According to ML-r²SCAN, a neutral vacancy on the Ni sublattice in tetragonal Cr₂Ni in I4/mcm (Ni-rich chemical potentials) has an E_form of 2.01 eV.
According to ML-r²SCAN, a neutral Ag vacancy in AgScS2 in R-3m (Ag-rich) has an E_form of 0.75 eV.
According to ML-r²SCAN, a neutral S vacancy in Sc3TlS6 in C2/c (S-rich) has an E_form of 1.24 eV.
According to ML-r²SCAN, a neutral vacancy on the C sublattice in orthorhombic ScAl₃C₃ in Fddd (C-rich chemical potentials) has an E_form of 1.76 eV.
At the ML-r²SCAN level, a neutral vacancy on the Ce sublattice in cubic ceria in Fm-3m (Ce-rich chemical potentials) shows an E_form of 14.85 eV.
At the ML-r²SCAN level, a neutral vacancy on the Fe sublattice in gamma-Fe₂₃C₆ (Fe-rich chemical potentials) shows an E_form of 1.03 eV.
According to ML-r²SCAN, a neutral O vacancy in Ti4C3O in Pm-3m (O-rich) has an E_form of 5.40 eV.
According to ML-r²SCAN, a neutral Sc vacancy in Sc4Te2Se in R-3m (Sc-rich) has an E_form of 0.68 eV.
According to ML-r²SCAN, a neutral vacancy on the Mg sublattice in trigonal Sr₃Mg₄ScNi₈ in P3m1 (Mg-rich chemical potentials) has an E_form of 1.51 eV.
According to ML-r2SCAN+rVV10, a neutral vacancy on the Cu sublattice in hexagonal EuCuBi in P6₃/mmc (Cu-rich chemical potentials) has an E_form of -0.05 eV.
According to ML-r²SCAN, a neutral vacancy on the Mg sublattice in monoclinic MgMo₂O₄ in Cm (Mg-rich chemical potentials) has an E_form of 4.03 eV.
According to ML-r²SCAN, a neutral vacancy on the Mg sublattice in orthorhombic MgRh₂ in Pnma (Mg-rich chemical potentials) has an E_form of 2.80 eV.
According to ML-r²SCAN, a neutral vacancy on the Os sublattice in hexagonal ZrOsAs in P-62m (Os-rich chemical potentials) has an E_form of -0.11 eV.
At the ML-r²SCAN level, a neutral vacancy on the B sublattice in hexagonal Hf₄PbB₇ in P-6m2 (B-rich chemical potentials) shows an E_form of 1.99 eV.
According to ML-r²SCAN, a neutral vacancy on the Ni sublattice in monoclinic W₂NiY₃ in P2₁/m (Ni-rich chemical potentials) has an E_form of 1.74 eV.
At the ML-r²SCAN level, a neutral Os vacancy in YMgIrOs3 in P4/mmm (Os-rich) shows an E_form of 0.70 eV.
According to ML-r²SCAN, a neutral Cu vacancy in RbCuHfSeS2 in Cmcm (Cu-rich) has an E_form of 0.52 eV.
According to ML-r²SCAN, a neutral Pd vacancy in AuPdAsTe in R3m (Pd-rich) has an E_form of 1.25 eV.
According to ML-r²SCAN, a neutral vacancy on the O sublattice in rhombohedral KPaO₃ in R-3c (O-rich chemical potentials) has an E_form of 6.52 eV.
At the ML-r²SCAN level, a neutral S vacancy in Ba3Ca4HfBi2S12 in Cmcm (S-rich) shows an E_form of 2.57 eV.
At the ML-r2SCAN+U level, a neutral Cu vacancy in Cu2MgO4 in Cmcm (Cu-rich) shows an E_form of 4.08 eV.
According to ML-r²SCAN, a neutral vacancy on the O sublattice in tetragonal Bi₄O₄Se₃ in P4/mmm (O-rich chemical potentials) has an E_form of 3.25 eV.
At the ML-r2SCAN+U level, a neutral O vacancy in ZnCoSi2O6 in C2/c (O-rich) shows an E_form of 5.49 eV.
According to ML-r²SCAN, a neutral Ge vacancy in LaAuGe in P63mc (Ge-rich) has an E_form of 2.31 eV.
According to ML-r²SCAN, a neutral Sc vacancy in Sc2AlN in P63/mmc (Sc-rich) has an E_form of 3.33 eV.
At the ML-r²SCAN level, a neutral vacancy on the Mg sublattice in orthorhombic Y₃Mg₂ScIn₆Pb₃ in Pca2₁ (Mg-rich chemical potentials) shows an E_form of 0.52 eV.
According to ML-r²SCAN, a neutral N vacancy in Ra5Hf12N18 in P-31m (N-rich) has an E_form of 3.73 eV.
At the ML-r²SCAN level, a neutral vacancy on the Os sublattice in orthorhombic Zr₅₄Os₁₇ in Immm (Os-rich chemical potentials) shows an E_form of 2.53 eV.
At the ML-r²SCAN level, a neutral Cu vacancy in Ba2CuAu in Pmc21 (Cu-rich) shows an E_form of 0.06 eV.
According to ML-HSE, a neutral vacancy on the O sublattice in monoclinic Sc₄BeGa₃Ti₃O₁₂(AsO₄) in P2₁ (O-rich chemical potentials) has an E_form of 4.69 eV.
According to ML-r²SCAN, a neutral La vacancy in LaMnC in Pnma (La-rich) has an E_form of 2.57 eV.
According to ML-r²SCAN, a neutral vacancy on the Cu sublattice in triclinic Cu₂SnPS₄F in P-1 (Cu-rich chemical potentials) has an E_form of 0.42 eV.